# Properties predicted by machine learning for materials that may not exist (not simulated directly)

ML-r2SCAN gives Sc6GeAs2Se3 (No. 12) a bulk modulus of 86 GPa.
ML-r2SCAN predicts that Pr4CeN5 (No. 2) has a formation energy of -1.57 eV/atom.
ML-r2SCAN predicts that TiPdAg (No. 63) has a shear modulus of 49.0 GPa.
ML-r2SCAN gives the (01-1) surface of LaAlB6 (P1) a surface energy of 1.73 J/m2.
ML-r2SCAN+rVV10 predicts that bilayer HfNi2Se3 (remark: this method failed a lab check) has a work of separation of 0.354 J/m².
ML-r2SCAN predicts that Cs7TaAs4 (No. 31) has a formation energy of -0.64 eV/atom.
ML-r2SCAN gives a dilute Si solute in Pt (Fm-3m) a heat of solution from its element of -1.40 eV.
ML-r2SCAN+rVV10 with HSE06 band edges gives Be(0001) on CaCO3(10−14) (calcite structure) an electron barrier of 3.78 eV.
ML-r2SCAN+rVV10 with HSE06 band edges gives Te on I's site in SbI3 (R-3) (remark: further charges may be stable) a transition level above valence band (0/-1) of 0.77 eV.
ML-r2SCAN+rVV10 predicts that the Hf(0001)–Fe2P-structured Pd2Si(11−21) interface (remark: this method failed a lab check) has a work of separation of 4.00 J/m².
ML-r2SCAN gives a (11-20)-oriented BaNb6S8 surface (No. 174) a surface energy of 0.96 J/m2.
ML-r2SCAN gives Zn2Co3IrS8 (No. 215) an estimated band gap of 0.85 eV.